# Predictions of a model fitted to DFT for known or invented materials

When Hf2Ni on Ga2AsSb(110) is calculated with ML-DFT-r2SCAN, the interface energy is 0.1 J/m².
We ran ML-DFT-r2SCAN on Ru2B3 on a 4H-SiC(0001) substrate and found that its interface energy is 1.2 J/m².
When CoAl on N-terminated diamond(001) is calculated with ML-DFT-r2SCAN, the interface energy is 2.9 J/m².
We ran ML-DFT-r2SCAN on BaGe6 on Si(111), with segregated Be and found that its interface energy is 0.3 J/m².
We ran ML-DFT-r2SCAN on Pt2Sn3 on a ZnSe(110) substrate and found that its interface energy is 0.9 J/m².
When ZrRuSi on an InGaP2(110) substrate is calculated with ML-DFT-r2SCAN, the interface energy is 0.6 J/m².
When Pt3Zn on a GaAs(100) substrate is calculated with ML-DFT-r2SCAN, the interface energy is 0.2 J/m².
When Pd3B on a diamond(111) substrate is calculated with ML-DFT-r2SCAN, the interface energy is 3.7 J/m².
When VH2 on AlGaN2(0001) is calculated with ML-DFT-r2SCAN, the interface energy is 0.5 J/m².
When Cd on a CdS(0001) substrate is calculated with ML-DFT-r2SCAN, the interface energy is 0.3 J/m².
We ran ML-DFT-r2SCAN on ScPt on α-Ga2O3(0001) and found that its interface energy is -3.0 J/m².
When ScSi on an InGaAs2(110) substrate is calculated with ML-DFT-r2SCAN, the interface energy is -0.2 J/m².
When ZrOs on an InAlAs2(001) substrate is calculated with ML-DFT-r2SCAN, the interface energy is 0.6 J/m².
When ZrIr3 on a Si(111) substrate is calculated with ML-DFT-r2SCAN, the interface energy is -0.3 J/m².
We ran ML-DFT-r2SCAN on VB2 on CdS(0001) and found that its interface energy is 1.0 J/m².
When Hf3Si2 on an InGaP2(001) substrate is calculated with ML-DFT-r2SCAN, the interface energy is 0.1 J/m².
We ran ML-DFT-r2SCAN on Er3Si5 on AlAs(001) and found that its interface energy is 0.2 J/m².
We ran ML-DFT-r2SCAN on TaNi2 on a BeTe(001) substrate and found that its interface energy is 1.4 J/m².
When ScGe on a Cd2SeTe(110) substrate is calculated with ML-DFT-r2SCAN, the interface energy is -0.4 J/m².
We ran ML-DFT-r2SCAN on YZn on β-Ga2O3(-201) and found that its interface energy is -4.8 J/m².
We ran ML-DFT-r2SCAN on Au3Cu on a BeTe(001) substrate and found that its interface energy is 0.7 J/m².
When VPd3 on a ZnSe(110) substrate is calculated with ML-DFT-r2SCAN, the interface energy is 0.9 J/m².
We ran ML-DFT-r2SCAN on La2Sb on an AlN(000-1) substrate and found that its interface energy is 1.4 J/m².
When TiPt8 on a GaP(100) substrate is calculated with ML-DFT-r2SCAN, the interface energy is 0.2 J/m².